Rough figures, taken from calculations and perturbed at random.

Within approximate r²SCAN+rVV10, the unrelaxed work of separation for the PdTe2–MoSe2 monolayer interface comes to 0.4 J/m².
The unrelaxed work of separation that approximate r²SCAN+rVV10 assigns to monolayer GaTe on Pd(111) is about 1.81 J/m².
Within approximate r²SCAN+rVV10, the unrelaxed work of separation for monolayer GeSe on TaN(100) (remark: the sheet didn't stay whole) comes to about 3.2 J/m².
Within approximate r²SCAN+rVV10, the unrelaxed work of separation for monolayer phosphorene on NiTe2 comes to about 0.17 J/m².
We report the approximate r²SCAN+rVV10 unrelaxed work of separation for the RuAl(110)–HfSe2 monolayer interface as about 0.9 J/m².
Here the unrelaxed work of separation for the Nb(110)–MoSSe monolayer (S side down) interface is given by approximate r²SCAN+rVV10 as 1.87 J/m².
Based on approximate r²SCAN+rVV10, the unrelaxed work of separation for the Ti(0001)–GaSe monolayer interface (remark: the sheet didn't stay whole) is estimated at about 5.26 J/m².
Result for the In3Be/a-ZrO2 interface (remark: a learned potential made the glass), approximate r2SCAN level, unrelaxed work of separation: about 1.3 J/m².
The short answer is that the approximate r2SCAN unrelaxed work of separation for the crystalline Cu3Mo/a-ZrO2 interface, with 7 O/nm² at the interface (remark: a learned potential made the glass) is about 2.58 J/m².
Checked the approximate r²SCAN+rVV10 unrelaxed work of separation for the V(110)–WSe2 monolayer interface and got about 1.47 J/m².
Next is monolayer SnS on Ag(110), where approximate r²SCAN+rVV10 puts the unrelaxed work of separation at 1.19 J/m².
Evaluating the unrelaxed work of separation for the CdHf/a-HfSiO4 interface (remark: a learned potential made the glass) with approximate r2SCAN gives about 0.89 J/m².
The entry for the crystalline W3TiN4/a-Al2O3 interface, with 4.5 O/nm² at the interface (remark: a learned potential made the glass) records the approximate r2SCAN unrelaxed work of separation as about 3.4 J/m².
